# Approximate values from a learned model for real and hypothetical materials

Calculations on a largely disordered LuZr gate electrode on a-ZrO₂ with ML-DFT (r2SCAN) (remark: a learned potential made the glass) yield an unrelaxed work of separation of 5.03 J/m2.

Calculations on a MoY gate electrode on a-ZrO₂ with ML-DFT (r2SCAN) (remark: a learned potential made the glass) yield an unrelaxed work of separation of 3.97 J/m2.

With ML-DFT (r2SCAN), we obtain for a crystalline Ti₃HfN₄ gate electrode on a-HfSiO₄, with 7 interfacial O atoms per nm² (remark: a learned potential made the glass) an unrelaxed work of separation of 3.29 J/m2.

Calculations on a crystalline NbAlN₂ gate electrode on a-ZrO₂, with 7 interfacial O atoms per nm² with ML-DFT (r2SCAN) (remark: a learned potential made the glass) yield an unrelaxed work of separation of 5.05 J/m2.